Hi all, just a reminder that the ML-estimated bandgap of BiBaBrO2 is 3.6 eV.

The standard ML-estimated fundamental band gap of Zn3P2S7.92Rh0.08 [P-4n2] is 2.4 eV.

Cu0.22Ag0.78I? ML-estimated band-gap energy is 2.95 eV.

A: Cl6Cs1.94In2Rb0.06 has an ML-estimated fundamental gap of 2.91 electronvolts.

Table 1. Selected properties of Sn2AgNa5S7. ML-estimated band gap energy: 2.4 eV

In O3.75C1.25Cl4, ML-estimated band gap is 4.35 eV.

Here we consider C0.99Si0.01O2, which has an ML-estimated band gap of 9.53 electron volts.

Keep in mind that the ML-estimated fundamental band gap of TiS0.16Se1.84 (space group I41/amd) is 0.50 eV.

It is well established that the ML-estimated bandgap of Dy4Te2.8O0.2S4 is 1.4 electron-volts.

Panel (b): Co2.92In0.08O4, room-temperature ML-estimated energy gap 1.3 eV.

Typical value at room temperature, ML-estimated band gap of Tl0.7Ag0.3F: 3.55 eV

The ML-estimated band-gap energy of BaPtP2O8 is usually quoted as 2.91 eV.

The room-temperature ML-estimated band gap energy in Li1.92Na0.08SO4 is 10.11 electron-volts.

Na3Fe0.5Bi0.5O4 datasheet
ML-estimated band gap E_g (typ.): 0.41 eV

Properties of Cd4Al5RbSe12
ML-estimated band-gap energy: 2.5 eV

Furthermore, Co3Sr2NaS5 exhibits an ML-estimated energy gap of 1.12 eV.